Surrogate-model predictions

P-3m1 ZrTe2(0001) on I41md NbAs(103) was studied in ML-r2SCAN+rVV10, where its work of separation equals 0.53 J/m^2.